Compound & Space group & Theory & Remark & Glass limit of κ$_{lat}$ [W/mK] \\
\hline
Ba4Y5Zn5Ga2 & P21/c & ML-r2SCAN meta-GGA & probably metallic, and in good metals electrons carry most of the heat & 0.41 \\
La2Os2Zn & Immm & ML-r2SCAN meta-GGA & probably metallic, and in good metals electrons carry most of the heat & 0.48 \\
Sc$_{3}$Ni$_{4}$As$_{4}$ & Immm & ML-r2SCAN meta-GGA & probably metallic, and in good metals electrons carry most of the heat & 1.1 \\
HgSi$_{6}$S$_{8}$ & R-3 & ML-r2SCAN meta-GGA & - & 0.53 \\
Sc4Al21Ga2Au2 & P4/mmm & ML-r2SCAN meta-GGA & probably metallic, and in good metals electrons carry most of the heat & 1.0 \\
K$_{2}$In$_{7}$CuNiRh$_{6}$ & Cmmm & ML-r2SCAN meta-GGA & probably metallic, and in good metals electrons carry most of the heat & 0.56 \\
MgK6B8 & Fm-3m & ML-r2SCAN meta-GGA & - & 0.72 \\
SrBe$_{2}$Si$_{2}$O$_{7}$ & Pcca & ML-r2SCAN meta-GGA & - & 1.9 \\
DySi2Ge2 & P4/nmm & ML-r2SCAN meta-GGA & probably metallic, and in good metals electrons carry most of the heat & 0.68 \\
Zr$_{3}$SbSe$_{2}$N$_{2}$ & R-3m & ML-r2SCAN meta-GGA & probably metallic, and in good metals electrons carry most of the heat & 0.71 \\
Sr3Al2N4 & C2/c & ML-r2SCAN meta-GGA & - & 1.2 \\
Sc6Pd7Al16 & R3m & ML-r2SCAN meta-GGA & probably metallic, and in good metals electrons carry most of the heat & 1.1 \\
V$_{3}$Ta$_{2}$C$_{5}$ & R-3m & ML-r2SCAN meta-GGA & probably metallic, and in good metals electrons carry most of the heat & 2.1 \\
Y$_{4}$CInSb & Cmcm & ML-r2SCAN+rVV10 & probably metallic, and in good metals electrons carry most of the heat & 0.67 \\
LiPS$_{4}$ & P-1 & ML-r2SCAN+rVV10 & - & 0.55 \\
LaGaBiAs & C2221 & ML-r2SCAN+rVV10 & probably metallic, and in good metals electrons carry most of the heat & 0.52 \\
C$_{14}$H$_{32}$CaN$_{10}$O$_{16}$ & P-1 & ML-r2SCAN+rVV10 & - & 1.2 \\
MnBi4SeS6 & C2/m & ML-r2SCAN+rVV10 & - & 0.45 \\
Y$_{8}$Zn$_{2}$Al & C2/m & ML-r2SCAN meta-GGA & probably metallic, and in good metals electrons carry most of the heat & 0.52 \\
Ba2FeIrBr6 & P-3m1 & ML-r2SCAN+U & - & 0.31 \\
K7CuNiAs14Ir15 & I4mm & ML-r2SCAN meta-GGA & probably metallic, and in good metals electrons carry most of the heat & 0.55 \\
Y2Ga2BWIO10 & P1 & ML-r2SCAN meta-GGA & - & 1.1 \\
Y$_{2}$NiPtBi$_{2}$ & Pm & ML-r2SCAN meta-GGA & - & 0.57 \\
BaRuS$_{3}$ & Cmmm & ML-r2SCAN meta-GGA & probably metallic, and in good metals electrons carry most of the heat & 0.66 \\
Ba$_{3}$NaSbO$_{6}$ & R-3c & ML-r2SCAN meta-GGA & - & 0.9 \\
K$_{2}$Dy$_{4}$Cu$_{4}$S$_{9}$ & C2/c & ML-r2SCAN meta-GGA & - & 0.73 \\
ZnGeSiO$_{4}$ & C2/m & ML-r2SCAN+U & - & 1.0 \\
Zr5CuEr4 & P4/mmm & ML-r2SCAN meta-GGA & probably metallic, and in good metals electrons carry most of the heat & 0.53 \\
V$_{6}$Mn$_{5}$Ni & Immm & ML-r2SCAN meta-GGA & probably metallic, and in good metals electrons carry most of the heat & 1.2 \\
Ga$_{5}$Fe$_{2}$Cu$_{4}$Pt$_{5}$N$_{4}$ & P4/mmm & ML-r2SCAN meta-GGA & probably metallic, and in good metals electrons carry most of the heat & 1.0 \\
Nd$_{6}$Pd$_{13}$Ag$_{4}$ & Im-3m & ML-r2SCAN meta-GGA & probably metallic, and in good metals electrons carry most of the heat & 0.62 \\
Y2Mg3Cu5Ge4Ir2 & Cmmm & ML-r2SCAN meta-GGA & probably metallic, and in good metals electrons carry most of the heat & 0.9 \\